Si3TeSe2S3 [Pm]
functional: ML-HSE06+D3
formation energy: -0.52 eV per atom